Estimates from a network trained on simulations for possibly hypothetical materials

crystal  space group  functional  lowest plasmon frequency [eV]
triclinic Ho3Ta2NbGa8Pt11  #2  ML-r²SCAN  15.4